Surrogate-model predictions

With ML-predicted r²SCAN+rVV10, we obtain for P6/mmm MgB2(10-11) grown on Fm-3m ScSb(100) a work of separation of 1.49 J/m².